Surrogate-model predictions

| formula | theory | remark | work of separation [J/m²] |
|---|---|---|---|
| Fm-3m titanium carbide (100) on I4/mmm Ba2HfS4 (001) | ML-predicted r2SCAN+rVV10 | this method failed a lab check: work of separation | 0.58 |
| Pm-3n W(110) on Ia-3 Lu2O3(110) | ML-predicted r2SCAN+rVV10 | this method failed a lab check: work of separation | 2.4 |
| P42/mnm ruthenium dioxide (100) on P63/mmc molybdenum ditelluride (0001) | ML-predicted r2SCAN+rVV10 | this method failed a lab check: work of separation | 0.41 |
| Fm-3m neodymium monosulfide (100) on I41/amd tin (100) | ML-predicted r2SCAN+rVV10 | - | 1.17 |
| TiAl-terminated Ti3AlN (111) with an iron (110) overlayer | ML-predicted r2SCAN+rVV10 | this method has passed no lab check, and failed one on pairs that react | 4.79 |
| Ti-terminated titanium silicon carbide (0001) with a strontium (001) overlayer | ML-predicted r2SCAN+rVV10 | this method has passed no lab check, and failed one on pairs that react | 1.58 |
| Fm-3m palladium (111) on Fm-3m magnesium stannide (110) | ML-predicted r2SCAN+rVV10 | this method failed a lab check: work of separation | 2.96 |
| P21/m Nb2Se3(10-1) on P3121 GeO2(01-11) | ML-predicted r2SCAN+rVV10 | this method failed a lab check: work of separation | 0.83 |
| P63/mmc AuSn (0001) on Fm-3m niobium nitride (100) | ML-predicted r2SCAN+rVV10 | - | 1.4 |
| R-3c IrF3(10-14) on Pnma SrGd2O4(001) | ML-predicted r2SCAN+rVV10 | - | 2.79 |
| P63/mmc boron nitride (0001) on P-421m AgYTe2 (100) | ML-predicted r2SCAN+rVV10 | - | 0.2 |
| P213 PdGa (111) on Pm-3m HoHg (111) | ML-predicted r2SCAN+rVV10 | - | 3.09 |
| P4/mmm FePd(101) on I4/mmm KAgO(110) | ML-predicted r2SCAN+rVV10 | this method failed a lab check: work of separation | 0.79 |
| Cmcm scandium digermanide (001) on Fm-3m lanthanum (100) | ML-predicted r2SCAN+rVV10 | - | 2.44 |
| Pnma Pd3B (001) on P63/mmc Nb2AlC (0001) | ML-predicted r2SCAN+rVV10 | - | 4.37 |
| Fm-3m calcium fluoride (110) on P-3m1 CaCd2As2 (0001) | ML-predicted r2SCAN+rVV10 | - | 0.65 |